However they are worded, all statements below give machine-learned estimates of the named method's results, not calculations or measurements. Some random noise has been added.

Within the ML-predicted r2SCAN approximation, the interface segregation energy for the Se_Ge substitutional defect at the interface of Pb on Ge(001) (remark: an idealized interface) takes the value -2.55 eV.
We consider the Au(111)/C49-type TiSi2(111) interface with 6.8e14 N atoms per square centimetre (remark: not checked against measurements), for which the ML-predicted r2SCAN work of adhesion (energy per area to part the interface into relaxed surfaces, leaving the impurity where the energy is lower) is 0.9 J/m².
Next is Mo(110) on B-ended aluminium diboride-type TiB2(0001) with 1.2e15 N atoms per square centimetre between them (remark: this method has passed no lab check, and failed one on pairs that react), where ML-predicted r2SCAN+rVV10 puts the relaxed work of separation (impurity left on the energetically preferred surface) at about 2.61 J/m².
In the ML-predicted r2SCAN description of the interface between Cu3Au(111) and tetragonal zirconia-type ZrO2(101) containing 1.0e15 atoms/cm² of P (remark: not checked against measurements), the relaxed work of adhesion is about 0.1 J/m².
Estimated film-substrate work of separation (including relaxation, with the impurity remaining on the surface where it is more stable) for the NiAl(110)/Ta-ended Ta2B(001) (CuAl2 structure) boundary decorated with Mn at a dose of 3.0e14 cm^-2 (remark: not checked against measurements) (ML-predicted r2SCAN): 3.2 J/m2.
For an extra Na atom between lattice sites and substitutional Li on the Ge site on neighbouring sites in GeO2 (P3121), the neutral binding energy (referenced to the two isolated neutral defects, positive if pairing is favoured) at the ML-predicted HSE06 level of theory is 5.42 eV.
With the ML-predicted HSE06 functional, the binding energy (neutral pair relative to its separate neutral parts, positive if bound) for the nearest-neighbour pair of one B atom in an interstitial position and one Ni atom in place of a host Ti atom in tetragonal SrTiO3 works out to 4.8 eV.
If you need the relaxed separation work for the Rh(111)/corundum-type Al2O3(0001) junction incorporating 11.5 H atoms per square nanometre (remark: this method failed a lab check: a work of adhesion's change between two substrates), ML-predicted r2SCAN+rVV10 gives 0.9 J/m2.
With ML-predicted r2SCAN, the segregation energy (best interface site versus semiconductor bulk, negative values favour pile-up) for vanadium at an interstitial site in the interfacial region of SrSi (relaxed from COD 1538529)/Si(110) (remark: an idealized interface) is about -1.24 eV.
